glassy Hf₀.₆₈Mg₀.₂₃Sr₀.₀₉O₁.₅₃N₀.₁ by ML-r²SCAN+rVV10 (remark: a learned potential made the glass) => modulus of elasticity 133 GPa
trigonal Na₄Ti₅O₁₂, (0001) facet, from the bulk band edges by ML-HSE06 => ionization potential (IP) 6.01 eV
ordered SrSnTe₁.₅Se₀.₅ [P4mm, no. 99] by ML-r²SCAN+rVV10 => estimated bandgap 0.53 eV
monolayer α-In2Se3 (tetrahedral In down) on VSe2 by ML-r²SCAN+rVV10 with HSE06 band edges (remark: this method failed a lab check) => n-type SBH 1.12 eV
glassy Te₅₅Sb₂₅Ge₁₃Si₇ by ML-r²SCAN+rVV10 (remark: a learned potential made the glass) => per-atom formation energy 0.04 eV/atom
Ra₉As₄P₈ [Fdd2, no. 43] by ML-r²SCAN+rVV10 => bulk modulus B 35.7 GPa
RbZr2S4 [P21/m], (001) surface by ML-r2SCAN => vacuum work function 1.34 eV
TiSnBr₆ [R3̄, no. 148], (011̄2) facet by ML-r²SCAN+rVV10 => ionization potential (IP) 6.47 eV
BaSr2CaZn4Sn4 [Pmc21] by ML-r2SCAN => estimated bandgap 0.00 eV
InS₅ [P2/m, no. 10] by ML-r2SCAN => formation energy per atom -0.19 eV/atom
K3RbTa4O12 [R-3c] by ML-evGW0 => estimated bandgap 4.48 eV
glassy Te₅₉Ge₂₂Se₁₀As₉ by ML-r²SCAN+rVV10 (remark: a learned potential made the glass) => modulus of elasticity 19.5 GPa
amorphous Ho0.6Al0.4O1.5 on monolayer WS2 by ML-r²SCAN with hybrid band edges (remark: a learned potential made the glass; this method failed a lab check; 4f levels left out) => CBO (Ho₀.₆Al₀.₄O₁.₅ relative to WS₂) 2.84 eV
K₃OsO₄(OH)₂ [P3₁, no. 144], temperature: 300 K by ML-r2SCAN => isotopically pure κ_ph 0.88 W/mK
MgSnAsP [I2₁2₁2₁, no. 24], Th on the Mg site by an ML model of the study of a defect (r²SCAN+rVV10, against HSE06's band edges) (remark: further charges may be stable) => defect formation energy at mid-gap under the most favorable growth conditions 2.37 eV
InBi4 [P4/nmm] by ML-PBEsol => bulk modulus B 42.2 GPa
Ac2GeSe4 [R-3m] by ML-r²SCAN+rVV10 => electron band mass 0.44 m_0
Ba₂MgS₃ [P3̄m1, no. 164], (101̄2) facet by ML-r2SCAN => ionization potential (IP) 4.43 eV
monolayer SnS on NiSi2(110) by ML-r²SCAN+rVV10 => W_ad (unrelaxed) 0.62 J m-2
Ca₃Y₆Zr₅Mn₆S₂₈ [C2/m, no. 12] by ML-r²SCAN+rVV10 => m_h 5.3 m_0
glassy SiO₂-doped ZrO₂ (4 mol% SiO₂) by ML-r²SCAN+rVV10 (remark: a learned potential made the glass) => per-atom formation energy -3.64 eV/atom
Hg0.375Mg0.625Se/In0.125Al0.875As0.625Sb0.375 on InAs(001) by ML-HSE06+SOC (remark: this method failed a lab check) => conduction band discontinuity ΔE_c (positive if higher in In₀.₁₂₅Al₀.₈₇₅As₀.₆₂₅Sb₀.₃₇₅) 0.80 eV
Li₇Tl₇MoPt₇I₃Br₂₈ [C2/c, no. 15] by ML-r²SCAN+U+rVV10 => m_h 3.6 m_0
Fe₄CoAl₄Si [Pm, no. 6] by ML-r2SCAN => estimated bandgap 0.00 eV
Pt₂Al₃Si [P4/nmm, no. 129] by ML-r2SCAN => formation energy per atom -0.85 eV/atom
La₂O₃ [Ia3̄, no. 206], La hopping between interstitial positions, ion charge: 3, path: the easiest by ML-r²SCAN on a learned potential's paths => migration energy barrier 1.14 eV
amorphous Sr69Ta31 oxide by ML-r²SCAN+rVV10 (remark: a learned potential made the glass) => modulus of elasticity 61 GPa
Pd₃Pb₂Sb [P6₃/mmc, no. 194], (112̄0) facet by ML-r²SCAN+rVV10 => vacuum work function 4.40 eV
Hf8BC3N4 [R-3m], (11-26) surface by ML-r2SCAN => E_ads(S) from r2SCAN -2.14 eV
Zr17Sc3Ga8IrAu18 [Pm] by ML-r2SCAN => plasma frequency ω_p 1.92 eV
CuZn₂Sn [P3̄1m, no. 162] by ML-PBEsol+SOC => electrical resistivity at 300 K 10.1 uOhm cm
ordered Al₀.₂₅Ga₀.₇₅SnSbO₆ [P312, no. 149] by ML-r²SCAN+rVV10 => estimated bandgap 2.16 eV